## 1L BiOBr in contact with 1T-TaSe$_{2}$
ML-r²SCAN+rVV10 with HSE06 band edges results
remark: this method failed a lab check
E$_{c}$ − E$_{F}$ at the interface: 0.17 eV